# Predictions of a model fitted to DFT for known or invented materials (not simulated directly)

At the ML-r2SCAN+rVV10 level, a Bi(0001)/orthorhombic perovskite-structured LaGaO3(120) stack (remark: this method failed a lab check) shows a work of separation of 0.38 J/m². According to ML-r2SCAN+rVV10, a CuPd(110)/La-terminated X1 oxyorthosilicate-structured La2SiO5(010) stack (remark: this method failed a lab check) has a work of separation of 1.04 J/m². At the ML-r2SCAN+rVV10 level, a Cd(0001)/Mn5Si3-structured Ti5Si3(10−10) stack (remark: this method failed a lab check) shows a work of separation of 1.80 J/m². At the ML-r2SCAN+rVV10 level, a TiAl(101)/B-terminated aluminium diboride-structured AlB2(0001) stack (remark: this method failed a lab check) shows a work of separation of 4.38 J/m².